* tetragonal K₂SnTe₄Zn(110) surface (I4̄2m, #121): ML-r2SCAN+rVV10 ionization energy 3.41 eV
* Ir₂O₇Pr₂ pyrochlore, Pr/Ir site exchange, charge: 0: ML-r2SCAN energy to exchange two nearby atoms 3.53 eV
* melt-quenched amorphous Al–Si–O–N (24 at.% Al, 17.4 at.% Si, 34.6 at.% O and 24.1 at.% N): ML-r2SCAN+rVV10 (remark: a learned potential made the glass) Young's modulus 175 GPa
* monoclinic Ge₄O₆ (Cc, #9): ML-HSE06 predicted band gap 3.93 eV